formula  space group  theory  single-crystal elastic constant C13 [GPa]
monoclinic MnPtS  P2_1/c, #14  ML-r2SCAN meta-GGA  82
monoclinic ordered Hf0.5Zr0.5VO4F  P2_1/m, #11  ML-r2SCAN meta-GGA  80
orthorhombic Tm2YbS4  Pnma, #62  ML-r2SCAN meta-GGA  46
orthorhombic LaSi (lanthanum monosilicide)  Pnma, #62  ML-r2SCAN meta-GGA  41